Surrogate-model predictions

crystal & theory & remark & work of separation [J/m²] \\
\hline
film of Sr$_{2}$Nb$_{5}$O$_{9}$(001) on YGe$_{3}$(001) & ML-predicted r2SCAN+rVV10 & - & 1.26 \\
film of Hf(10$\bar{1}$0) on Nb$_{6}$C$_{5}$(11$\bar{1}$) & ML-predicted r2SCAN+rVV10 & - & 5.61 \\
Fm-3m NiSi2(111) on R-3m PtCoO2(0001) & ML-predicted r2SCAN+rVV10 & - & 5.47 \\
film of TaS$_{3}$(10$\bar{2}$) on CaO(100) & ML-predicted r2SCAN+rVV10 & this method failed a lab check: work of separation & 0.33 \\